Neural-network predictions for possibly hypothetical materials (not simulated directly)

ML-r2SCAN predicts that La₃YPt₄ (P1̄) has a plasma frequency of 3.59 eV.

ML-r2SCAN+U gives Tm₃Mn₆Ni₁₂O₃₁ (P3̄1m) (remark: 4f levels left out) a predicted band gap of 0.00 eV.

ML-HSE06 gives a silicon-on-gallium antisite in Ba₂GaSiN (P2₁/m) (remark: further charges may be stable) a transition level above valence band (+1/0) of 0.38 eV.

ML-r2SCAN with HSE06 band edges predicts that interstitial chlorine in AuSiNS (C2/c) (in the growth limit that most favours this defect) (remark: further charges may be stable) has a formation energy with Fermi level in mid gap of 2.89 eV.

ML-r2SCAN+rVV10 predicts that La6SnTe5 (I4/mmm) has a bulk modulus of 58 GPa.

ML-r2SCAN with HSE06 band edges gives dysprosium substituting for strontium in Ba₂SrO₃ (Immm) (remark: further charges may be stable; 4f levels left out) a transition level above valence band (+1/0) of 3.53 eV.

ML-r2SCAN+D3 predicts that germanium-arsenic-antimony-selenium glass (15 at.% Ge, 33 at.% As, 5 at.% Sb and 47 at.% Se) (remark: a learned potential made the glass) has a predicted gap without tail states of 1.55 eV.

ML-HSE06 gives Ba₂Zr₈FeSO₁₇ (Pmm2) a predicted band gap of 1.60 eV.